Task: estimate the ML-DFT (r2SCAN) result for K6Ti2Cd2Fe4PoO18 [C2/m] (remark: without LO-TO splitting).
Answer: highest-frequency Γ mode without LO–TO splitting 739 cm⁻¹

Task: estimate the ML model of an optimally tuned hybrid with spin-orbit coupling result for MgGa3GeP5 [P1, no. 1].
Answer: estimated E_g 2.27 eV